# A fitted model's guesses for known or invented materials

Crystal  Space group  Functional  Remark  Result
Cu₃VSe₂S₂(001) surface  Cmm2  ML-r2SCAN+rVV10  -  ionization energy 4.7 eV
CdS₀.₂₅Se₀.₅₆₂₅Te₀.₁₈₇₅/InₓGa₁₋ₓAs (x = 0.8125) heterojunction, strained to Al₀.₈₇₅Ga₀.₁₂₅Sb (001)  -  ML-HSE06 with spin–orbit coupling  this method failed a lab check  electron barrier from the first layer into the second -0.4 eV